Approximate values from a learned model for known or invented materials:

| compound | symmetry | theory | result |
|---|---|---|---|
| RbLiUS3 | Cmcm, No. 63 | ML-r2SCAN+rVV10 | valence-band hole effective mass 8.1 m0 |
| K2Li2PaTe4 | C2/m, No. 12 | ML-r2SCAN+rVV10 | valence-band hole effective mass 17.9 m0 |
| C28H24Cd2N6O12 | P-1 | ML-r2SCAN+rVV10 | valence-band hole effective mass 14.3 m0 |
| SrTiGeO5 | C2/c, No. 15 | ML-r2SCAN | valence-band hole effective mass 2.97 m0 |
| BaPdThSe3 | Cmcm, No. 63 | ML-r2SCAN+rVV10 | valence-band hole effective mass 1.07 m0 |
| barium tetrafluorostannate | Cmcm, No. 63 | ML-r2SCAN | valence-band hole effective mass 2.20 m0 |
| SrMg8Cd3S12 | P1, No. 1 | ML-r2SCAN | valence-band hole effective mass 2.31 m0 |
| NaIO2F2 | Cmcm, No. 63 | ML-r2SCAN | valence-band hole effective mass 4.1 m0 |
| H26C22IN4O3 | C2, No. 5 | ML-r2SCAN+rVV10 | valence-band hole effective mass 12.1 m0 |
| Zr8MnTl14I6Br42 | P-1, No. 2 | ML-HSE06 with spin-orbit coupling where it matters, averaged at 300 K | direction-averaged hole mass from HSE06 3.7 m0 |
| Fr3Li3Zn3Ag2Se7S4 | Cm, No. 8 | ML-r2SCAN | valence-band hole effective mass 1.18 m0 |
| Sr3CaCuSi6O17 | Ama2 | ML-r2SCAN | valence-band hole effective mass 21.3 m0 |
| Ba3NiRuSbO9 | P-3m1 | ML-r2SCAN | valence-band hole effective mass 6.9 m0 |
| Rb2SrCl4 | C2/m, No. 12 | ML-r2SCAN+rVV10 | valence-band hole effective mass 4.3 m0 |
| KLiHfF6 | P-31c, No. 163 | ML-r2SCAN | valence-band hole effective mass 28.9 m0 |
| Sr5Pu3F22 | P2_12_12, No. 18 | ML-r2SCAN | valence-band hole effective mass 48 m0 |